ML-r2SCAN+rVV10 predicts that amorphous Co64P21Mo15 oxide (remark: a learned potential made the glass) has a material density of 4.52 g/cm^3.